Surrogate-model predictions for possibly hypothetical materials:

At the ML-r2SCAN+U level, Bi$_{2}$Mn$_{3}$O$_{15}$Te$_{4}$ in Cmc2$_{1}$ (evaluated at temperature T = 300 K) shows a heat capacity weighted anharmonic linewidth percent of frequency of 4.64.

According to ML-DFT-r2SCAN, AlCa$_{3}$In$_{3}$ in P6/mmm has a permittivity at 633 nm (ε2) of 21.1.

According to ML-r2SCAN+rVV10, LaPd$_{3}$(111) deposited on strontium oxide (100) has an interface dipole of 1.94 eV.

At the ML-r2SCAN+U level, Cr$_{5}$O$_{8}$ in C2/m shows an estimated least direct gap of 0.75 eV.